Output of a DFT surrogate for possibly hypothetical materials (not calculations)

At the ML-r2SCAN with HSE06 band edges level, a vacancy on the scandium sublattice in lutetium scandate (LuScO3) (P6_3cm, hexagonal) (in the growth that favours it most) (remark: further charges may be stable) shows a defect formation energy with EF halfway between the VBM and CBM of 2.69 eV.